Estimates from a network trained on simulations for real and hypothetical materials (not calculations).

Calculations on intermetallic Pd3Pt3In2 (space group No. 47) with ML-DFT (r2SCAN) yield a cohesive energy with spin-orbit coupling of 4.47 eV/atom. Calculations on K8H3Cl4F (space group No. 166) with ML-r2SCAN+rVV10 shifted to the HSE06 gap yield a refractive index at 589 nm of 1.56. Calculations on intermetallic WNbCo2 (space group No. 225) with ML-DFT (r2SCAN) yield a reflectance (650 nm) of 51.6 %. Calculations on AlGa3B6 (space group P-31m) with ML-DFT (r2SCAN) yield a reflectance (550 nm) of 58.0 %.